Calculated results with some random noise added

| Compound | Symmetry | System | Method | Result |
|---|---|---|---|---|
| wurtzite AlN | - | complex of a hafnium atom occupying an aluminum site and a Si_Al substitution | approximate HSE06 | transition level above valence band (0/-1) 5.68 eV |
| 4H-SiC | P63mc | first-neighbour pair formed by the V_C defect and a vacant C site | approximate HSE06 | -1/-2 ionization level above the VBM 2.87 eV |
| Hf0.5Zr0.5O2 in hafnia's polar orthorhombic form, with Hf and Zr in alternate (001) planes | - | W-on-Hf substitution directly beside substitutional Al on the Zr site | approximate HSE06 | transition level above valence band (-2/-3) 5.17 eV |
| monoclinic HfO2 | - | Mg_Hf-N_O pair | approximate HSE06 | location of ε(+2/+1) above the valence band edge 2.54 eV |